Neural-network predictions for materials that may not exist.

Calculations on HfSiNi2O4 (P2/m) with ML-r²SCAN yield a spin polarization of the density of states at the Fermi level of -11 %.

Calculations on C13H14N2O3 (P21) with ML-HSE yield a predicted direct gap Eg^dir of 4.08 eV.